Predictions of a model fitted to DFT for known or invented materials

Calculations on the point defect V_Ba in Ba4GeAs4 (P-43n) with ML-r²SCAN+rVV10 with HSE06 band edges (remark: further charges may be stable) yield an E(+1/0) - E_VBM of 0.17 eV.

Calculations on NiGe3Sb12Te23 (Pa-3) with ML-HSEsol yield an optical permittivity ε_opt of 22.0.

With ML-r²SCAN+rVV10, we obtain for KScO2 (Fd-3m) an effective mass of electrons of 0.90 m0.

With ML-r2SCAN, we obtain for a-Si0.9Ge0.06Sr0.04O1.96 (remark: a learned potential made the glass) a static dielectric constant of 4.33.

Calculations on a-Mg0.83Nb0.16Al0.01O1.245 with ML-r²SCAN+rVV10 (remark: a learned potential made the glass) yield a mass density ρ_m of 3.55 g/cc.

Calculations on amorphous Ge24S67Se9 with ML-r²SCAN+rVV10 (remark: a learned potential made the glass) yield a mass density ρ_m of 2.67 g/cc.

Calculations on Sr3GeS4 (P-62m) with ML-HSE06 yield a predicted energy band gap of 1.90 eV.

Calculations on β-Al0.25In0.25Ga1.5O3/β-Al1.25Ga0.75O3 on β-Ga2O3(−201) with an ML model of a dielectric-dependent hybrid with spin–orbit coupling (remark: this method failed a lab check) yield an E_c(β-Al1.25Ga0.75O3) - E_c(β-Al0.25In0.25Ga1.5O3) of 0.90 eV.

Calculations on the L12 NbRh3(111)/tetragonal SrMoO4(001) interface with ML-r²SCAN+rVV10 (remark: this method failed a lab check) yield a work of separation W_sep of 1.51 J/m^2.

With ML-r²SCAN+rVV10, we obtain for single-layer WSi2N4 in contact with Ru(10-10) an ideal work of separation (unrelaxed) of 0.61 J/m^2.

Calculations on the (01-12) Sr3Mg2K2Sb4 surface (P-3m1) (from the bulk band edges) with ML-r²SCAN+rVV10 yield an ionization potential (IP) of 3.35 eV.

Calculations on Sc(0001) on top of B-terminated CuAl2-type Mo2B(001) with ML-r²SCAN+rVV10 (remark: this method failed a lab check) yield a work of separation W_sep of 4.21 J/m^2.